# Values estimated by a neural network (not first-principles results)

With ML-DFT-r2SCAN, we obtain for Al3Mo4 in R-3 a ħω_p of 3.25 eV. Calculations on the (11-20) surface of NaSnTe in P-3m1 with ML-RPBE yield a N adsorption energy (RPBE) of 1.58 eV.